Wherever a method is named below, the value is a machine-learned estimate of what it would give, not a calculation or measurement. Some random noise has been added.

Property: pairing energy for neutral pair from neutral constituents (energy cost of separating the pair); system: the titanium-sodium pair (Ti_Ge–Naᵢ) in diamond-cubic germanium (No. 227); surrogate HSE value: 0.6 eV.
Using surrogate HSE, we find that the total neutral-cluster binding energy for a single GeBi2V defect in diamond cubic silicon (Fd-3m) is 4.1 eV.
Within surrogate HSE, the trapping energy (energy released when the neutral cluster binds one more neutral interstitial) for the Pt_i defect attached to a vacant site bordered by one Sn in substitutional positions in Si comes to about 3.8 eV.
What does surrogate HSE give for the incremental binding energy (separate cluster and interstitial minus the combined complex, all neutral) of a single Pt interstitial bound to a vacant site bordered by one Zn in substitutional positions in diamond-cubic Ge (Fd-3m)? 3.91 eV.
If surrogate HSE is used for a Ba-on-Ge substitution paired with a P-on-Si substitution in zinc-blende Si₀.₅Ge₀.₅ (an ordered alloy), the resulting binding energy (positive if they attract) (between neutral defects) is 2.09 eV.
